TaMn2Al5 [I4/mmm] by ML-DFT-r2SCAN -> Drude plasma frequency calculated with r2SCAN 3.25 eV
Ni3Pt [Pmmn] by ML-DFT-r2SCAN -> Drude plasma frequency 5.56 eV
NdMn2Cu2 [I4/mmm] by ML-DFT-r2SCAN -> Drude plasma frequency 2.92 eV
Sc4OZn3 [P4/mmm] by ML-DFT-r2SCAN -> Drude plasma frequency 3.24 eV
Mn5Ru6Te [P2/m] by ML-DFT-r2SCAN -> Drude plasma frequency 2.91 eV
ZrRhSn2 [Cmcm] by ML-DFT-r2SCAN -> Drude plasma frequency 3.28 eV
TiCu3 [Fm-3m] by ML-r2SCAN+rVV10 -> Drude plasma frequency 4.20 eV
Zr6Sc2CrO3 [P2] by ML-DFT-r2SCAN -> Drude plasma frequency 1.70 eV
Tl3Ga9Ge3Pb [P-4m2] by ML-DFT-r2SCAN -> Drude plasma frequency 3.00 eV
Y6CoSb5 [C2/m] by ML-r2SCAN+rVV10 -> Drude plasma frequency 1.20 eV
SiIrS4 [I-43m] by ML-DFT-r2SCAN -> Drude plasma frequency 1.73 eV
LaZnGe [P63/mmc] by ML-DFT-r2SCAN -> Drude plasma frequency 2.08 eV